Surrogate-model predictions

ML-predicted r2SCAN+rVV10 predicts that a cubic NiSi2 (110)/cubic HfMo2 (110) stack has a work of separation (WoS) of 4.2 J/m².